Estimates, from a fitted model

Each compound, then its ML-estimated mean atomic volume [Å³]
Na₆Os₄Mo₃O₂₀ (sodium osmium molybdenum oxide) 12.17
Cs₃Ir₂O₆ (cesium iridium oxide) [R3̄] 19.48
C₄H₇O₈Cl 10.09
B₅ClMg₂O₉ [Pnn2] 9.92
Li₃MnNbGa₃ intermetallic 15.39
Ti5Sn3Se 18.44
La₂Zr₂S₇ (lanthanum zirconium sulfide) 22.4
CrAgS₂O₆ [Pnma] 13.25
CsMoH2NO3 16.55
Ge₆N₄O 15.44
Ge₅Pd 18.33
Cs₀.₇Ta₀.₃ intermetallic 54.1
SnV₄P₄O₁₇ 11.90
Ca₂V₀.₉₃Mn₁.₀₇O₅ (calcium vanadium manganese oxide) 12.27
Hf₃Al intermetallic 20.5
VTeH9C3OF4 10.89
Na₂FeCaI₇ (sodium iron calcium iodide) 37.6
AgPPbSe₃ 25.0
Nb4Ag4H4O3 11.56
C₇Li₃Br₂F₂IN₃ 17.77
Sc0.9VGa0.1Te2O8 13.67
Cu₂Na₁₂Ba₂As₂O₁₅ 14.20
ZrBiSe (zirconium bismuth selenide) 24.3
RbCd4Cu4Se2F13 15.09